Crystal, Theory, Remark, n at 633 nm
amorphous Si73Co27 oxynitride with 38% N, ML-r2SCAN with HSE06's shift, a learned potential made the glass; this method failed a lab check, 1.821
amorphous Si47B26Ga22Al5 oxynitride with 46% N, ML-r2SCAN with HSE06's shift, a learned potential made the glass; this method failed a lab check, 1.791
amorphous P52Zr43Ti5 oxide, ML-r2SCAN with HSE06's shift, a learned potential made the glass; this method failed a lab check, 1.795
amorphous Hf46Zr44Ba10 oxide, ML-r2SCAN with HSE06's shift, a learned potential made the glass; this method failed a lab check, 2.084
amorphous Hf53Ga47 oxide, ML-r2SCAN with HSE06's shift, a learned potential made the glass; this method failed a lab check, 1.995
amorphous Al81Zr14Ba5 oxide, ML-r2SCAN with HSE06's shift, a learned potential made the glass; this method failed a lab check, 1.761
a-Ti₃₄.₁₁B₄.₅₂Zr₁.₆₄Al₀.₈₂O₁₇.₆₇N₄₁.₂₃, ML-r2SCAN with HSE06's shift, a learned potential made the glass; this method failed a lab check, 2.81
a-Te₂₄.₁Zn₇.₉Hf₄O₆₄, ML-r2SCAN with HSE06's shift, a learned potential made the glass; this method failed a lab check, 2.105
amorphous B50Ta50 oxide, ML-r2SCAN with HSE06's shift, a learned potential made the glass; this method failed a lab check, 1.861
a-Si₂₁.₁B₁₀.₄P₃.₁O₆₅.₅, ML-r2SCAN with HSE06's shift, a learned potential made the glass; this method failed a lab check, 1.463
a-In₁₆.₂Sn₉.₄Zr₈.₃Ti₂.₂O₆₄, ML-r2SCAN with HSE06's shift, a learned potential made the glass; this method failed a lab check, 2.102
amorphous N72Ti28 oxide, ML-r2SCAN with HSE06's shift, a learned potential made the glass; this method failed a lab check, 1.928
"a-NiNH (atomic ratio Ni:N:H = 27:43:30, mass density 2.210 g cm⁻³)", ML-r2SCAN with HSE06's shift, a learned potential made the glass; this method failed a lab check, 2.481
amorphous N79Nb21 oxide, ML-r2SCAN with HSE06's shift, a learned potential made the glass; this method failed a lab check, 1.879
a-B₁₃.₂La₁₁.₂Sr₈Si₇.₆O₅₉.₉, ML-r2SCAN with HSE06's shift, a learned potential made the glass; this method failed a lab check, 1.752
amorphous Si92Te8 oxide, ML-r2SCAN with HSE06's shift, a learned potential made the glass; this method failed a lab check, 1.519